Machine-learning estimates, not calculations

| Formula | Method | Remark | Interfacial work of separation [J/m^2] |
|---|---|---|---|
| film of CuPd(110) on rock salt-structured VC(110) | ML-estimated r²SCAN+rVV10 | this method has passed no lab check, and failed one on pairs that react | 3.9 |
| Pnnm Pd2B(010)/Pnnm NiSb2(010) stack | ML-estimated r²SCAN+rVV10 | - | 1.8 |
| I41/amd TbPO4(110)/R-3c InF3(01-12) stack | ML-estimated r²SCAN+rVV10 | - | 1.2 |
| Pm-3m ScPd3(111)/P21/m MoTe2(001) stack | ML-estimated r²SCAN+rVV10 | - | 1.4 |
| I4/mmm Gd2BiO2(001)/P63/mmc ZrNi3(10-11) stack | ML-estimated r²SCAN+rVV10 | - | 3.1 |
| Pm-3m HoRh(110) on Pm-3m BaSnO3(110) | ML-estimated r²SCAN+rVV10 | this method failed a lab check: work of separation | 2.8 |
| Fdd2 Y3Ge5(001)/I4/m Ba2CaWO6(112) stack | ML-estimated r²SCAN+rVV10 | this method failed a lab check: work of separation | 1.3 |
| Pm-3m LaMg(110)/Fm-3m Ba2MgWO6(100) stack | ML-estimated r²SCAN+rVV10 | this method failed a lab check: work of separation | 1.7 |